Crystal  Space group  Case  Theory  Remark  Result
FrPdIO6  P312  -  ML-DFT (r2SCAN)  -  static dielectric constant ε0 7.8
Hg9 Mg9 Se5 Te13  Cc  fluorine-on-tellurium substitution  ML-r2SCAN with HSE06 band edges  further charges may be stable  transition level ε(+1/0) measured from the VBM 1.17 eV